Estimated by a model fitted to DFT

compound	theory	remark	W_sep [J/m^2]
VNi3 (101)/Ta2B (101) interface	ML-estimated r2SCAN+rVV10	-	5.82
interface between La (001) and Ta-ended TaB2 (0001)	ML-estimated r2SCAN+rVV10	this method has passed no lab check, and failed one on pairs that react	2.87